Approximate values from a learned model for known or invented materials:

ML-r2SCAN meta-GGA run on Al2Ba3O5Te (space group P2_13) finished: hole mass = 3.7 mₑ
ML-r2SCAN+rVV10 run on C14H14IMnO6 (space group P2_1) finished: hole mass = 21.1 mₑ